Wherever a method is named below, the value is a machine-learned estimate of what it would give, not a calculation or measurement. Some random noise has been added.

According to ML-predicted r²SCAN, the relaxed work of separation (impurity left on the energetically preferred surface) for the Pd(001)/CaO(001) junction incorporating a sheet density of 5.3e14 B atoms per cm² (remark: not checked against measurements) equals about 1.5 J/m2.
Result for the nitrogen–oxygen complex (N_F–O_i) in fluorite calcium difluoride, ML-predicted HSE06 level, association energy for neutral defects (positive if bound): 4.5 eV.
For the energy of segregation (dopant at the optimal interface site minus dopant in the semiconductor) of the Fe_i defect located at the Si(110)/W boundary (remark: an idealized interface), ML-predicted r²SCAN yields about -2.1 eV.
Using ML-predicted HSE06, we find that the binding energy (positive if they attract) (between neutral defects) for the complex formed by a Pt atom occupying a Cd lattice site and a Fe interstitial in cubic cadmium telluride is 1.6 eV.
Evaluating the film-substrate work of separation (including relaxation, with the impurity remaining on the surface where it is more stable) for the Cu(111)-on-corundum-type Al2O3(11-20) interface carrying 1.1e15 H atoms per square centimetre (remark: not checked against measurements) with ML-predicted r²SCAN gives 0.3 J/m2.
The table lists the ML-predicted r²SCAN segregation energy for an interstitial Nb atom at the interface that Ge(100) forms with Er3Si5 (remark: an idealized interface) as -2.2 eV.
In the case of the $\mathrm{Si_{O}}$-$\mathrm{F_{O}}$ associate in bixbyite In$_2$O$_3$, the binding energy E$_b$ for neutral pair from neutral constituents (energy cost of separating the pair) from ML-predicted HSE06 is about 0.6 eV.
Based on ML-predicted HSE06, the binding energy (positive if bound) for neutral pair from neutral constituents for the (F_Si–W_i) defect complex in zinc-blende SiGe (ordered alloy structure) is estimated at 1.6 eV.
The ML-predicted r²SCAN+rVV10 number for the relaxed separation work of W(110)/Si-terminated CoSi(111) with 1.3e15 Ti atoms per square centimetre between film and substrate (remark: this method has passed no lab check, and failed one on pairs that react) is 5.39 J/m2.
The ML-predicted r²SCAN segregation energy (energy change on moving the dopant from inside the semiconductor to its most stable interface site) for Ga substituting for Si at the interface that SiGe(100) forms with a-Y2O3 (remark: an idealized interface; a learned potential made the glass) is -0.5 eV.
We consider a substitutional Ag impurity at the Hf site paired with a Ru interstitial in monoclinic HfO₂, for which the ML-predicted HSE06 binding energy (positive if they attract) (between neutral defects) is 5.33 eV.
Using ML-predicted HSE06, we find that the association energy (neutral pair from neutral constituents, positive = bound) for an Al–Ti defect pair (Al_i–Ti_Ga) in GaSb is 1.46 eV.
Using ML-predicted HSE06, we find that the binding energy (positive if they attract) (between neutral defects) for Re at a substitutional site neighboring Sc at a substitutional site in silicon-I is 2.0 eV.
